1. FeTi11O24 (iron titanium oxide) (space group Immm, orthorhombic): ML-r²SCAN+U estimated gap slope with log volume -2.27 eV